Predictions of a model fitted to DFT for possibly hypothetical materials

Crystal & Symmetry & Functional & Remark & Result \\
\hline
YMn₂Si₂ & R3̄m & ML-DFT (PBEsol) & - & phonon-limited resistivity at 300 K 71 μΩ cm \\
(Y$_2$O$_3$)$_{0.57}$(La$_2$O$_3$)$_{0.43}$ glass & - & ML-r2SCAN+rVV10 & a learned potential made the glass & formation energy -3.73 eV/atom \\
C12H19NOZn & P-1 & ML-r2SCAN+rVV10 & - & hole mass 8.4 m_e \\
MnCoSn$_4$ & P4/mcc & ML-r2SCAN meta-GGA & - & bulk modulus 73 GPa \\